Surrogate-model predictions

| Compound | System | Functional | Binding energy (positive if they attract) (between neutral defects) [eV] |
|---|---|---|---|
| germanium (Ge) | substitutional S atom next to the vanadium interstitial | estimated hybrid DFT (HSE06) | 1.42 |